Values estimated by a neural network for real and hypothetical materials (not calculations)

At the ML-r²SCAN+rVV10 and r²SCAN level, monoclinic HgRb$_4$Se$_3$ in Cc shows a highest infrared-active longitudinal optical mode frequency of 196 cm^-1.
According to ML-r²SCAN and r²SCAN+rVV10, monoclinic CeSrBr$_6$ in Cc has a highest infrared-active longitudinal optical mode frequency of 220 cm^-1.
At the ML-r²SCAN+rVV10 and PBEsol+U level, YAs3S6 in P21/m shows a highest infrared-active longitudinal optical mode frequency of 389 cm^-1.
At the ML-r²SCAN and r²SCAN+rVV10 level, triclinic HgGa$_2$In$_2$ZnTe$_4$Se$_4$ in P$\bar{1}$ shows a highest infrared-active longitudinal optical mode frequency of 258 cm^-1.
According to ML-r²SCAN and r²SCAN+rVV10, Sr2SnTe3 in P-3m1 has a highest infrared-active longitudinal optical mode frequency of 161 cm^-1.
According to ML-r²SCAN+rVV10 and r²SCAN, tetragonal ordered AlAs$_{0.5}$P$_{0.5}$ in P$\bar{4}$m2 has a highest infrared-active longitudinal optical mode frequency of 465 cm^-1.
According to ML-r²SCAN and HSE06, monoclinic Ba$_2$GdBi$_2$O$_6$Cl in P2$_1$/m has a highest infrared-active longitudinal optical mode frequency of 650 cm^-1.
At the ML-r²SCAN level, monoclinic AlNbO$_4$ (aluminum orthoniobate) in P2$_1$/c shows a highest infrared-active longitudinal optical mode frequency of 859 cm^-1.
At the ML-r²SCAN+rVV10 and r²SCAN level, rhombohedral ordered ZnSe$_{0.25}$Te$_{0.75}$ in R3m shows a highest infrared-active longitudinal optical mode frequency of 227 cm^-1.
According to ML-r²SCAN, BaBeCl4 in Pnma has a highest infrared-active longitudinal optical mode frequency of 644 cm^-1.
At the ML-r²SCAN level, orthorhombic GaSrON in Pca2$_1$ shows a highest infrared-active longitudinal optical mode frequency of 736 cm^-1.
According to ML-r²SCAN and HSE06, trigonal MoSrTeO$_6$ in P$\bar{3}$1c has a highest infrared-active longitudinal optical mode frequency of 734 cm^-1.
According to ML-r²SCAN+U and HSE06, orthorhombic CoFe$_2$CrY$_2$O$_9$ in Imma has a highest infrared-active longitudinal optical mode frequency of 741 cm^-1.
At the ML-r²SCAN and HSE06 level, monoclinic Ga$_2$Si$_2$O$_7$ in P2$_1$/c shows a highest infrared-active longitudinal optical mode frequency of 1205 cm^-1.
At the ML-r²SCAN+rVV10 and r²SCAN level, trigonal Sc$_2$Sn$_2$Te$_5$ in P$\bar{3}$m1 shows a highest infrared-active longitudinal optical mode frequency of 246 cm^-1.
At the ML-r²SCAN level, orthorhombic Be$_4$LiP$_3$ in Cmcm shows a highest infrared-active longitudinal optical mode frequency of 653 cm^-1.